Machine-learning estimates for possibly hypothetical materials (not calculations)

At the ML-r²SCAN level, triclinic C8H10O4(001) (P-1) (from the bulk band edges) shows an ionization energy of 5.61 eV.

According to ML-r2SCAN+U, tetragonal Sn8Cu8InLa15O48 (P4_2/nnm) has a m_h* of 2.43 m_e.

According to ML-r²SCAN, orthorhombic YLiSnS3 (yttrium lithium tin sulfide) (Pnma) has a predicted band gap of 1.79 eV.

At the ML-r²SCAN level, triclinic TaSbO5 (P-1) shows a predicted band gap of 3.28 eV.

At the ML-r2SCAN with HSE06 band edges level, Ni2B on top of β-Ga2O3 (-201) (remark: this method failed a lab check) shows a Schottky barrier Φ_n of 0.12 eV.

At the ML model of the study of adsorption in HSE06+D4 (starting from r2SCAN's structures) level, orthorhombic intermetallic MoCo3Ni3(001) (Pmmn) shows a H adsorption energy (HSE06+D4) of -0.86 eV.

At the ML-r2SCAN+rVV10 level, 26.8Nb2O5–33.8WO3–14.1Al2O3–25.4TiO2 glass (mol%) (remark: a learned potential made the glass) shows a formation energy of -2.76 eV/atom.

According to ML-r²SCAN, Rb3V2Ag2BiPdO11 (P-1) has a predicted band gap of 1.45 eV.